Properties predicted by machine learning for possibly hypothetical materials (not first-principles results).

compound	symmetry	case	functional	remark	result
monoclinic Ba₂BS₆	P2₁/c, No. 14	scandium dopant on a barium site	ML-r²SCAN+rVV10, against HSE06's band edges	-	depth ΔE of the deepest defect level from the closer of E_c and E_v 1.2 eV
orthorhombic TiIr₆Be₅	Immm, No. 71	-	ML-r²SCAN	-	ε_2 at 3 eV excluding the intraband (Drude) term 17
monoclinic CaYP₆Rh₈	P2₁/c, No. 14	-	ML-r²SCAN	-	lowest free-carrier plasma energy 1.7 eV
monoclinic Na₂TiNp₃O₁₂	C2/m, No. 12	-	ML-r²SCAN	-	energy separation to the next valence band of the same spin 0.25 eV
hexagonal Ir₂Mn₇	P6₃/mmc, No. 194	-	ML-r²SCAN	-	T_D 357 K
monoclinic Zr₂NbV₃CrMo	Pc, No. 7	-	ML-r²SCAN	-	longitudinal sound velocity 5.1 km s⁻¹
orthorhombic Ba₂Hf₂Sn₃Se₂S₉	P2₁2₁2₁, No. 19	-	ML-r²SCAN+rVV10	-	density 5.2 g cm⁻³
triclinic RbKSrGeI₂Cl₄	P1̄, No. 2	-	ML-r²SCAN+rVV10	-	predicted minimum direct band gap 3.6 eV
triclinic SnVO(AsO₄)	P1̄, No. 2	(010) face	ML-r²SCAN+U	-	energy of occupied surface states above the valence band maximum 0.17 eV
rhombohedral KCoO₂	R3̄m, No. 166	-	ML-r²SCAN+U shifted to the HSE06 gap	-	E_onset (direct absorption, α = 10/μm) 4.4 eV
monoclinic RhAsS	P2₁/c, No. 14	at 300 K	ML-r²SCAN	-	c-axis lattice thermal conductivity 35 W/mK
triclinic Zn₂WO₅	P1̄, No. 2	-	ML-r²SCAN+rVV10	-	density 6.9 g cm⁻³
Na2PtTeO6	P2/m	-	ML-r²SCAN shifted to the HSE06 gap	-	optical absorption coefficient for vertical transitions at a wavelength of 589 nm 0 per μm
orthorhombic Ca₂SiS₄	Fddd, No. 70	fluorine dopant on a sulfur site	ML-r²SCAN with HSE06 band edges	further charges may be stable	trap depth E_c − E_t (+/0) 1.3 eV
tetragonal ScMnAl₅	P4/mmm, No. 123	-	ML-r²SCAN	-	ε_2 at 1.5 eV excluding the intraband (Drude) term 28
tetragonal Hf₃P	I4/mmm, No. 139	-	ML-r²SCAN	-	C66 100 GPa